Estimates for ideal, clean interfaces

Task: estimate the ML-r2SCAN+rVV10 result for Mo(110) on Ta-ended Ta2N(10−11) (ε-Fe2N structure) (remark: this method has passed no lab check, and failed one on pairs that react).
Answer: W_sep 4.8 J/m^2

Task: estimate the ML-r2SCAN+rVV10 result for the CoGe2(110)/BaMgF4(010) interface (remark: this method failed a lab check: work of separation).
Answer: W_sep 0.5 J/m^2

Task: estimate the ML-r2SCAN+rVV10 result for R-3 Mo3Te4(01-12) on P63/mmc Re(0001).
Answer: W_sep 1.6 J/m^2

Task: estimate the ML-r2SCAN+rVV10 result for the NbIr3(110)/Ru2Si(001) interface.
Answer: W_sep 6 J/m^2

Task: estimate the ML-r2SCAN+rVV10 result for the Th(100)/MnIr(112) interface.
Answer: W_sep 3.7 J/m^2

Q: What does ML-r2SCAN+rVV10 give for the Pd13Te3(100)/InGaP2(001) [zincblende (100)] interface (remark: this method failed a lab check: work of separation)?
A: The W_sep is 2.4 J/m^2.

Q: What does ML-r2SCAN+rVV10 give for the ScSb(100)/ZnSe(110) interface (remark: this method failed a lab check: work of separation)?
A: The W_sep is 0.3 J/m^2.

Task: estimate the ML-r2SCAN+rVV10 result for a film of CuZn(110) on Sr-ended SrHfO3(101) (remark: this method failed a lab check: a work of adhesion's change between two substrates).
Answer: W_sep 1 J/m^2

Q: What does ML-r2SCAN+rVV10 give for the NbSe2(0001)/TaSe3(10-1) interface?
A: The W_sep is 0.3 J/m^2.

Q: What does ML-r2SCAN+rVV10 give for the Cs2O(0001)/CaSO4(100) interface?
A: The W_sep is 0.4 J/m^2.

Task: estimate the ML-r2SCAN+rVV10 result for the La2O2Se(0001)/PbS(111) interface.
Answer: W_sep 0.5 J/m^2

Task: estimate the ML-r2SCAN+rVV10 result for the YPt3(110)/Mg2GeO4(110) interface (remark: this method failed a lab check: work of separation).
Answer: W_sep 2.5 J/m^2

Q: What does ML-r2SCAN+rVV10 give for P63/mmc Er(10-10) on Fm-3m Ac(111)?
A: The W_sep is 1.8 J/m^2.

Task: estimate the ML-r2SCAN+rVV10 result for a film of Bi(0001) on α-cristobalite-structured SiO2(111) (remark: this method failed a lab check: a work of adhesion's change between two substrates).
Answer: W_sep 0.3 J/m^2

Q: What does ML-r2SCAN+rVV10 give for the Hf3Al3C5(0001)/PtTe(0001) interface?
A: The W_sep is 1.5 J/m^2.

Task: estimate the ML-r2SCAN+rVV10 result for the WC(10-10)/ZnSb2O6(100) interface (remark: this method failed a lab check: work of separation).
Answer: W_sep 1.8 J/m^2

Task: estimate the ML-r2SCAN+rVV10 result for the Al(100)/TmMg(100) interface.
Answer: W_sep 2.5 J/m^2

Task: estimate the ML-r2SCAN+rVV10 result for the YGe3(010)/BeTe(100) interface (remark: this method failed a lab check: work of separation).
Answer: W_sep 2 J/m^2

Q: What does ML-r2SCAN+rVV10 give for the hexagonal BN(0001)/K2O(110) interface?
A: The W_sep is 0.3 J/m^2.

Q: What does ML-r2SCAN+rVV10 give for the AlB2-type YSi2(10-11)/monoclinic MoO2(10-1) interface?
A: The W_sep is 1.5 J/m^2.

Task: estimate the ML-r2SCAN+rVV10 result for P4/nmm BaHCl(101) on F-43m GaP(110).
Answer: W_sep 0.5 J/m^2

Q: What does ML-r2SCAN+rVV10 give for the FePt(001)/HgPo(100) interface?
A: The W_sep is 2.9 J/m^2.

Q: What does ML-r2SCAN+rVV10 give for the ZrSe3(001)/Bi2Te2S(0001) interface?
A: The W_sep is 0.3 J/m^2.

Task: estimate the ML-r2SCAN+rVV10 result for a film of Na(110) on MoB2(01−12) (remark: this method has passed no lab check, and failed one on pairs that react).
Answer: W_sep 1.6 J/m^2

Q: What does ML-r2SCAN+rVV10 give for a film of Ni(001) on Ta3N5(011) (remark: this method failed its lab check)?
A: The W_sep is 2.4 J/m^2.

Q: What does ML-r2SCAN+rVV10 give for the LaGaO3(100)/KH(110) interface?
A: The W_sep is 1 J/m^2.

Task: estimate the ML-r2SCAN+rVV10 result for the ZnO2H2(001)/Ca2Al2O5(010) interface.
Answer: W_sep 1.9 J/m^2

Task: estimate the ML-r2SCAN+rVV10 result for Cmcm ZrSi2(010) on Cmcm Al2TiO5(010) (remark: this method failed a lab check: work of separation).
Answer: W_sep 1.6 J/m^2

Task: estimate the ML-r2SCAN+rVV10 result for the Hf3AlN(001)/TbAs(100) interface.
Answer: W_sep 2 J/m^2

Q: What does ML-r2SCAN+rVV10 give for the Pd3Sn(110)/KZnF3(100) interface (remark: this method failed a lab check: work of separation)?
A: The W_sep is 1 J/m^2.

Task: estimate the ML-r2SCAN+rVV10 result for Fm-3m Ir(110) on Im-3m K(110).
Answer: W_sep 1.5 J/m^2

Q: What does ML-r2SCAN+rVV10 give for the IrSi(010)/CoAsS(120) interface (remark: this method failed a lab check: work of separation)?
A: The W_sep is 2 J/m^2.